## Mo(110)/orthorhombic perovskite-type SrHfO<sub>3</sub>(001)
ML-r2SCAN+rVV10 with HSE06 band edges results
Schottky barrier Φ<sub>n</sub>: 1.44 eV

## magnesium tungsten oxide [P2/c, no. 13], hydrogen in an interstitial position (H<sub>i</sub>)
ML-r2SCAN with HSE06 band edges results
remark: further charges may be stable
(+1/0) CTL above the VBM: 3.98 eV

## O<sub>2</sub>Rb<sub>2</sub>SbTa [P6<sub>3</sub>cm, no. 185]
ML-r²SCAN results
m<sub>h</sub>*: 0.83 m0

## scheelite CaWO<sub>4</sub>(001)/monoclinic ZrSe<sub>3</sub>(001) heterojunction
ML-r2SCAN+rVV10 with HSE06 band edges results
valence band step from ZrSe<sub>3</sub> to CaWO<sub>4</sub>: -2.58 eV